Predictions of a model fitted to DFT for materials that may not exist (not simulated directly):

When Ca2GePbI8 (P-1) is calculated with ML-r2SCAN+rVV10, the electron band mass is 0.62 m₀.
When CaY2HfSe6 (P4/nbm, no. 125) is calculated with ML-r2SCAN, over all directions, the electron band mass is 0.51 m₀.
When Na6TaSbS8 (P-4, no. 81) is calculated with ML-r2SCAN+rVV10, the electron band mass is 2.04 m₀.
When Mg3Cu2O4Cl2 (I4/mmm) is calculated with ML-DFT (r2SCAN), the electron band mass is 1.41 m₀.
We ran ML-DFT (r2SCAN) on LaTiSbO6 (P2/m, no. 10) and found that its electron band mass is 1.46 m₀.
We ran ML-HSE06 + spin-orbit coupling on KBa4AuS4 (P1, no. 1) and found that its electron band mass is 0.73 m₀.
When Ca4Y7Bi7Te22Se3 (P-1) is calculated with ML-r2SCAN+rVV10, the electron band mass is 0.41 m₀.
When C15H6BrF4N (P-1, no. 2) is calculated with ML-r2SCAN+rVV10, the electron band mass is 5.4 m₀.
We ran ML-DFT (r2SCAN) on Fe5S2O12 (P-1) and found that its electron band mass is 17.6 m₀.
We ran ML-r2SCAN+rVV10 on Rb2Na2Bi6W4O23 (Pm) and found that its electron band mass is 1.06 m₀.
We ran ML-r2SCAN+U+rVV10 on RbMgMnBr6 (C2, no. 5) and found that its electron band mass is 5.4 m₀.
When RbAl3H8 (Cmcm) is calculated with ML-DFT (r2SCAN), the electron band mass is 0.66 m₀.